chromium(VI) oxide (CrO<sub>3</sub>) in No. 63 by ML-HSE => predicted electronic band gap 2.59 eV
Al9SbPN7 in P21 by ML-G0W0 with spin-orbit coupling => predicted electronic band gap 3.03 eV
Cd<sub>5</sub>O<sub>25</sub>P<sub>6</sub>V<sub>3</sub> in No. 15 by ML-HSE => predicted electronic band gap 2.98 eV
AsFSe<sub>2</sub>Sr in No. 2 by ML-HSE => predicted electronic band gap 1.83 eV
Ac2Np2Nb2N8O5 in C2/m by ML-HSE => predicted electronic band gap 1.67 eV
C<sub>11</sub>FK<sub>8</sub>N<sub>5</sub>O<sub>7</sub> in No. 2 by ML-HSE => predicted electronic band gap 4.60 eV
Br<sub>8</sub>CsK<sub>3</sub>MgTl<sub>2</sub> in No. 31 by ML-HSE => predicted electronic band gap 4.26 eV
KTl2TiBr6 in P-1 by ML-HSEsol => predicted electronic band gap 2.47 eV
Ba<sub>4</sub>(TeO<sub>4</sub>)<sub>2</sub>·3H<sub>2</sub>O in No. 43 by ML-HSE => predicted electronic band gap 4.86 eV
Cs<sub>2</sub>InPaS<sub>4</sub> in No. 10 by ML-HSE => predicted electronic band gap 0.97 eV
CaClGaSe in No. 156 by ML-HSE => predicted electronic band gap 2.17 eV
Fe<sub>3</sub>O<sub>24</sub>P<sub>6</sub>Pt<sub>2</sub>V in No. 146 by ML-HSE => predicted electronic band gap 1.96 eV